Machine-learning estimates, not calculations

Task: estimate the ML-r2SCAN meta-GGA result for diffusion of O-site C via O vacancies in germanium oxide (space group P3_121) (α-quartz, neutral).
Answer: migration barrier 3.11 eV

Task: estimate the surrogate HSE06 hybrid DFT result for the vacancy–Sc complex (Vac_Al–Sc_Al) in rhombohedral lanthanum aluminum oxide.
Answer: complex binding energy (positive = bound) for Sc_Al^{0} + Vac_Al^{+} → (Sc_Al-Vac_Al)^{+} 0.23 eV

Q: What does ML-predicted r2SCAN meta-GGA give for migration of the K interstitial in dicopper oxide (space group Pn-3m) (cuprite, +1 charge state)?
A: The migration barrier is 0.27 eV.

Q: What does ML-predicted HSE06 hybrid DFT give for the Nb–La complex (Nb_Al–La_Al) in aluminum arsenide?
A: The complex binding energy (positive = bound) for EF at the CBM is 0.14 eV.

Task: estimate the ML-HSE06 hybrid DFT result for the H–Mg complex (H_i–Mg_Ga) in gallium(III) nitride.
Answer: complex binding energy (positive = bound) for Mg_Ga^{-} + H_i^{+} → (Mg_Ga-H_i)^{0} 1.12 eV

Q: What does ML-HSE06 hybrid DFT give for Ca on Si's site next to interstitial O in β-Si3N4 (space group P63/m) (remark: shallow levels aren't counted)?
A: The ε(0/-) − Ev is 1.49 eV.

Q: What does ML-HSE06 hybrid DFT give for the vacancy–W complex (Vac_O–W_Al) in sapphire (aluminium oxide) (remark: shallow levels aren't counted)?
A: The ε(3+/2+) − Ev is 2.57 eV.

Task: estimate the surrogate HSE06 hybrid DFT result for the Na–Be complex (Na_i–Be_i) in 2H-molybdenum(IV) sulfide.
Answer: complex binding energy (positive = bound) for Be_i^{0} + Na_i^{+} → (Be_i-Na_i)^{+} 0.25 eV

Task: estimate the ML-predicted HSE06 hybrid DFT result for the Ni–Pt complex (Ni_i–Pt_Si) in silicon.
Answer: complex binding energy (positive = bound) for Pt_Si^{0} + Ni_i^{0} → (Pt_Si-Ni_i)^{0} 0.53 eV

Task: estimate the ML-HSE06 hybrid DFT result for migration of the La interstitial in boron nitride (space group F-43m) (zinc-blende, +3 charge state).
Answer: migration barrier 3.5 eV

Q: What does estimated HSE06 hybrid DFT give for Ti on Hf's site next to interstitial Hf in HfO2 (space group Pca21)?
A: The complex binding energy (positive = bound) for EF at the CBM is 0.23 eV.

Q: What does surrogate r2SCAN meta-GGA give for Zn migration by the vacancy mechanism in TaN (space group P-6m2) (WC-type, on N's site, paired with a vacancy of N)?
A: The migration barrier is 4.74 eV.

Q: What does surrogate HSE06 hybrid DFT give for Si on C's site next to a vacancy of Si in 4H-SiC (space group P63mc)?
A: The complex binding energy (positive = bound) for EF at the VBM is 3.55 eV.

Q: What does ML-estimated HSE06 hybrid DFT give for Cd on Ga's site next to Hf on Ga's site in beta-Ga2O3 (space group C2/m)?
A: The complex binding energy (positive = bound) for Cd_Ga^{0} + Hf_Ga^{+} → (Cd_Ga-Hf_Ga)^{+} is 0.18 eV.

Q: What does ML-HSE06 hybrid DFT give for Ga on Zr's site next to interstitial C in monoclinic ZrO2 (space group P21/c)?
A: The complex binding energy (positive = bound) for Ga_Zr^{-} + C_i^{4+} → (Ga_Zr-C_i)^{3+} is 2.11 eV.

Task: estimate the ML-predicted HSE06 hybrid DFT result for Se on O's site next to Sr on Si's site in α-quartz SiO2 (space group P3221).
Answer: complex binding energy (positive = bound) for EF at the CBM 0.75 eV

Task: estimate the estimated HSE06 hybrid DFT result for the Zn–As complex (Zn_Al–As_N) in aluminum nitride.
Answer: complex binding energy (positive = bound) for neutral defects 1.63 eV

Task: estimate the ML-HSE06 hybrid DFT result for the Zn–Be complex (Zn_Ge–Be_Ge) in germanium (remark: shallow levels aren't counted).
Answer: ε(2-/3-) − Ev 0.41 eV

Q: What does ML-predicted HSE06 hybrid DFT give for the vacancy–Bi complex (Vac_Si–Bi_Si) in zinc blende SiGe (an ordered alloy)?
A: The complex binding energy (positive = bound) for neutral defects is 1.43 eV.

Q: What does ML-estimated r2SCAN meta-GGA give for diffusion of O-site As via O vacancies in scandium(III) oxide (space group Ia-3) (bixbyite, -1 charge state)?
A: The migration barrier is 3.18 eV.

Q: What does ML-predicted HSE06 hybrid DFT give for the Si–Be complex (Si_Zn–Be_Zn) in zinc telluride (remark: shallow levels aren't counted)?
A: The Ec − ε(0/2-) is 0.04 eV.

Q: What does ML-r2SCAN meta-GGA give for Ni migration by the interstitial mechanism in SrTiO3 (space group I4/mcm) (tetragonal, charge +2)?
A: The migration barrier is 1.94 eV.

Task: estimate the ML-predicted HSE06 hybrid DFT result for the Cl–vacancy complex (Cl_i–Vac_O) in hexagonal lanthanum(III) oxide (space group P-3m1) (remark: shallow levels aren't counted).
Answer: ε(-/3-) − Ev 5.06 eV

Task: estimate the estimated HSE06 hybrid DFT result for Re migration by the interstitial mechanism in CdTe (space group F-43m) (zinc-blende, charge +2).
Answer: migration barrier 1.02 eV